# Surrogate-model predictions for possibly hypothetical materials

Crystal & Symmetry & System & Functional & Remark & Result \\
\hline
Ca2RhIr3As4 & P-3m1 & - & ML-r2SCAN & - & plasma frequency 3.92 eV \\
Pd(001)/SnO2-ended cubic perovskite-structured BaSnO3(001) & - & - & ML-r²SCAN+rVV10 with HSE06 band edges & - & electron barrier 0.58 eV \\
crystalline Hf3Pt/a-ZrO2 & - & - & ML-r2SCAN & a learned potential made the glass; this method failed a lab check & effective work function 3.60 eV \\
BaSi/N-terminated diamond(111) interface & - & - & ML-r²SCAN with HSE06 band edges & this method failed a lab check & electron barrier 0.69 eV \\
Mo & Im-3m & dilute Ge solute & ML-r2SCAN & - & heat of solution from its element -0.04 eV \\
monoclinic Mo2O9TeTl2 & C2/c, no. 15 & - & ML-r2SCAN & without LO-TO splitting & highest zone-center phonon 929 cm-1 \\
monoclinic B3KO17Pb3Zn6 & P2/c, no. 13 & - & ML-r2SCAN & - & electron effective mass 0.42 m_e \\
BaMgF4(010)/NaBr(100) interface & - & - & ML-r²SCAN+rVV10 with HSE06 band edges & - & valence offset (film less substrate) -3.45 eV \\